Rough figures, taken from calculations and perturbed at random

Within approximate r²SCAN, migration of the Zr_In–Va_In pair in indium phosphide (InP) (2- charge state) is found to have a migration barrier (in all three dimensions) of 1.49 eV.
Migration of the Se_P–Va_P pair in gallium phosphide (GaP) (2- charge state) was studied in approximate r²SCAN, where its migration barrier (in all three dimensions) equals 2.42 eV.